formula & space group & method & average electron effective mass [m_0] \\
\hline
SrCuPdF$_6$ & C2 & ML-DFT (r2SCAN) & 30 \\
CsRhCdH$_6$ & P312 & ML-DFT (r2SCAN) & 0.94 \\
CaCdSO & P4mm & ML-DFT (r2SCAN) & 0.28 \\
BaHfSi2O7 & P63/m & ML-DFT (r2SCAN) & 0.57 \\
TiGeSe3 & Pnma & ML-r2SCAN+rVV10 & 0.90 \\
Ca3Mn2PtO9 & R-3m & ML-r2SCAN+U & 0.66 \\
C$_{20}$H$_{18}$FeO & P2$_1$ & ML-r2SCAN+rVV10 & 8.7 \\
Ba$_2$LuHO$_4$ & P3$_2$21 & ML-DFT (r2SCAN) & 1.06 \\
LaZnTeSe$_4$ & R3 & ML-r2SCAN+rVV10 & 1.09 \\
Rb$_3$TlF$_4$ & Amm2 & ML-DFT (r2SCAN) & 0.80 \\
Rb$_2$Bi$_2$HfS$_6$ & C2/m & ML-r2SCAN+rVV10 & 0.76 \\
Ba$_2$CeThAlGa$_4$N$_9$ & P2/m & ML-DFT (r2SCAN) & 10.1 \\
Zr3MoN6 & Ia-3 & ML-r2SCAN, without spin-orbit coupling, over all directions & 0.67 \\
LaHF$_2$ & R3m & ML-r2SCAN+rVV10 & 7.3 \\
Ta(CO$_4$)F & C2/m & ML-DFT (r2SCAN) & 1.60 \\
La$_2$Sc$_4$Te$_9$ & P-3c1 & ML-r2SCAN+rVV10 & 1.64 \\
YIn$_3$O$_6$ & P-31m & ML-DFT (r2SCAN) & 0.28 \\
Tl$_2$CaMnO$_6$ & R3 & ML-r2SCAN+U & 0.40 \\
Ge$_4$Se$_3$S & Pmn2$_1$ & ML-r2SCAN+rVV10 & 0.32 \\
H$_6$PtCS$_3$N$_4$ & P-1 & ML-r2SCAN+rVV10 & 1.33 \\
GdY$_{17}$FeGa$_5$O$_{36}$ & Cm & ML-DFT (r2SCAN) & 28 \\
PbLuF$_5$ & C2/c & ML-DFT (r2SCAN) & 0.93 \\
Ga$_{12}$H$_8$C$_{20}$Se$_9$S$_5$ & P2$_1$/m & ML-r2SCAN+rVV10 & 0.53 \\
Sn$_2$CrO$_4$ & Imma & ML-DFT (r2SCAN) & 0.66 \\